Estimates from a network trained on simulations for possibly hypothetical materials:

ML-HSE06 run on ruthenium oxide in C2/c, no. 15, (111) facet, from the bulk band edges finished: ionisation energy = 6.83 eV
ML-HSE06 run on In3AlP4 in P-43m, no. 215, (111) facet, from the bulk band edges finished: ionisation energy = 5.43 eV
ML-HSE06 run on LiCrB2O5(OH) in P-1, no. 2, (1-10) facet, from the bulk band edges finished: ionisation energy = 7.32 eV
ML-r²SCAN+rVV10 run on Bi2ScSe4Cl in P1, no. 1, (1-10) facet, from the bulk band edges finished: ionisation energy = 5.93 eV
ML-HSE06 run on ZrTaN3 in Ibca, (011) surface, from the bulk band edges finished: ionisation energy = 5.85 eV
ML-HSE06 run on Ga2HfTaN5 in Pc, no. 7, (010) facet, from the bulk band edges finished: ionisation energy = 5.92 eV
ML-r2SCAN run on SrAl2As2O7 in R-3c, no. 167, (11-20) facet, from the bulk band edges finished: ionisation energy = 6.79 eV
ML-HSE06 run on thallous chloride in Cmcm, no. 63, (111) facet, from the bulk band edges finished: ionisation energy = 6.08 eV
ML-HSE06 run on Dy(CO3)F in P-62m, no. 189, (10-10) facet, from the bulk band edges (remark: 4f levels left out) finished: ionisation energy = 8.24 eV
ML-r²SCAN+U run on Co3Mn2Cr3O16 in Cm, no. 8, (010) facet, from the bulk band edges finished: ionisation energy = 6.77 eV
ML-HSE06 run on Li3NiCoMnO6 in C2, no. 5, (401) facet, from the bulk band edges finished: ionisation energy = 6.18 eV
ML-HSE06 run on InGa11O17 in P6_3/mmc, no. 194, (0001) facet, from the bulk band edges finished: ionisation energy = 6.62 eV
ML-r2SCAN run on LiMgCl3 in C2/m, (311) surface, from the bulk band edges finished: ionisation energy = 8.21 eV
ML-r²SCAN+U run on Ba3CoV2O9 in Cmcm, no. 63, (010) facet, from the bulk band edges finished: ionisation energy = 4.24 eV
ML-HSE06 run on lanthanum sesquiselenide in R-3, no. 148, (0001) facet, from the bulk band edges finished: ionisation energy = 5.99 eV
ML-HSE06 run on HgZnS2 in I-42d, no. 122, (102) facet, from the bulk band edges finished: ionisation energy = 6.46 eV
ML-HSE06 run on Sr2InO3F in P31m, (10-12) surface, from the bulk band edges finished: ionisation energy = 5.02 eV
ML-r2SCAN run on lutetium tungstate in Pba2, no. 32, (111) facet, from the bulk band edges finished: ionisation energy = 8.26 eV
ML-HSE06 run on cadmium(II) oxide in P6_3mc, no. 186, (10-10) facet, from the bulk band edges finished: ionisation energy = 6.44 eV
ML-HSE06 run on Na3CaMg5Al3P8 in P1, no. 1, (1-10) facet, from the bulk band edges finished: ionisation energy = 4.46 eV
ML-r²SCAN+U run on KGdO2 in P-1, no. 2, (212) facet, from the bulk band edges finished: ionisation energy = 4.05 eV
ML-r2SCAN run on LiNdSn2O6 in Pmc21, (010) surface, from the bulk band edges (remark: 4f levels left out) finished: ionisation energy = 7.29 eV
ML-HSE06 run on Ba8GaSn3O12 in P-31m, no. 162, (10-10) facet, from the bulk band edges finished: ionisation energy = 2.71 eV
ML-HSE06 run on CsNd2Ag3Te5 in Cmcm, no. 63, (111) facet, from the bulk band edges (remark: 4f levels left out) finished: ionisation energy = 4.59 eV
ML-HSE06 run on Ac4Zr3O12 in P-1, (010) surface, from the bulk band edges finished: ionisation energy = 6.37 eV
ML-HSE06 run on SrLiTa3SbBrO10 in Ima2, no. 46, (310) facet, from the bulk band edges finished: ionisation energy = 7.24 eV
ML-HSE06 run on Na2Sr2Ge2O7 in Ama2, no. 40, (100) facet, from the bulk band edges finished: ionisation energy = 5.80 eV
ML-HSE06 run on KZnGeAs2 in P-1, no. 2, (1-11) facet, from the bulk band edges finished: ionisation energy = 4.15 eV
ML-HSE06 run on PbMnGeO5 in Pbam, no. 55, (111) facet, from the bulk band edges finished: ionisation energy = 6.40 eV
ML-r²SCAN+U run on gadolinium orthosilicate in C2/c, no. 15, (111) facet, from the bulk band edges finished: ionisation energy = 6.31 eV
ML-r2SCAN run on MgTaVRhIr2Sb3 in P-1, no. 2, (1-10) facet, from the bulk band edges finished: ionisation energy = 4.45 eV
ML-r2SCAN run on Ca2NdSbO6 in P2_1/c, no. 14, (10-1) facet, from the bulk band edges (remark: 4f levels left out) finished: ionisation energy = 5.97 eV